# Learned estimates of DFT results for possibly hypothetical materials

compound  method  remark  result
tetragonal TaRu (101) on cubic perovskite KTaO<sub>3</sub> (110)  ML-r2SCAN+rVV10 with HSE06 band edges  this method failed a lab check  E<sub>c</sub> − E<sub>F</sub> at the interface -0.23 eV
amorphous W<sub>41</sub>Ta<sub>5</sub>B<sub>54</sub>  ML-r2SCAN meta-GGA  a learned potential made the glass  formation energy -0.03 eV per atom